Ag3IrY4 (Pmm2, orthorhombic); ML-r2SCAN; highest plasma frequency: 3.89 eV